HgCoFeF6 [P42nm] was studied in ML-r²SCAN+U, where its conduction-band effective mass equals 0.6 mₑ.